Within ML-r2SCAN+rVV10 with HSE06 band edges, a film of SrSiO3(100) [C2/c] on InSb(110) [F-43m] is found to have a barrier height for holes going from SrSiO3 to InSb of -3.55 eV.